Rough figures, taken from calculations and perturbed at random

Diffusion of interstitial P in HfO2 (Pca2_1) (polar orthorhombic, +5 charge state) was studied in approximate HSE06, where its migration barrier along [0 0 1] equals 1.63 eV.